This document contains no calculations or measurements, only machine-learned estimates of what each named method would give. Some random noise has been added.

For SiGe, ordered as zinc blende (the real alloy is random) with Br occupying one Si site sitting right next to the Cd_Ge substitutional defect, ML-estimated HSE06 gives the binding energy (energy released when two neutral defects form a neutral pair) as about 2.54 eV.
If ML-estimated r2SCAN is used for the Cu(111)/B-ended HfB2(0001) (aluminium diboride structure) interface with 3.9 atoms of S per square nanometre (remark: not checked against measurements), the resulting relaxed work of separation is 1.1 J/m².
If ML-estimated r2SCAN is used for the interface between Ir(111) and PtCoO2(01-12) (delafossite structure) containing 1/4 ML of N (remark: not checked against measurements), the resulting film-substrate work of separation (including relaxation, with the impurity remaining on the surface where it is more stable) is 1.3 J/m².
Checked the ML-estimated HSE06 pairwise binding energy for zircon, ZrSiO4 containing the B-on-Si substitution and Fe substituting for Si as nearest neighbours (remark: all defects neutral) and got 1.5 eV.
The value we adopt for the ML-estimated r2SCAN relaxed adhesion energy (work per area to split the interface, minimized over which surface keeps the impurity) of Mo(110) bonded to matlockite-type LaOCl(001) with 8.3 S atoms per square nanometre in between (remark: not checked against measurements) is about 0.05 J/m².
Q: What is the ML-estimated r2SCAN+rVV10 relaxed work of adhesion for the Cr(110)-on-GeO2(110) (rutile structure) interface carrying 11.2 atoms/nm² of H (remark: this method failed a lab check: a work of adhesion's change between two substrates)? A: about 1.0 J/m2.
We report the ML-estimated HSE06 defect-pair binding energy (all species neutral, positive for attraction) for a defect pair in GaN with substitutional Se on the N site next to the Li interstitial as 0.6 eV.
For a single Cu interstitial adjacent to H occupying one Si site in SiGe (F-43m), the pair dissociation energy (energy needed to split the neutral pair into isolated neutral defects) expected from ML-estimated HSE06 is 3.1 eV.
ML-estimated HSE06 | a single Ta atom replacing Zn paired with the Sc interstitial at nearest-neighbour distance in zinc-blende ZnTe | neutral binding energy (referenced to the two isolated neutral defects, positive if pairing is favoured) | 1.10 eV
With the ML-estimated r2SCAN functional, the work of separation (relaxed, with the impurity staying on whichever surface gives the lower energy) for CuAu(101) on TaB(111) (CrB structure) with an amount of N equivalent to 0.88 ML where the two meet (remark: not checked against measurements) works out to 0.71 J/m2.
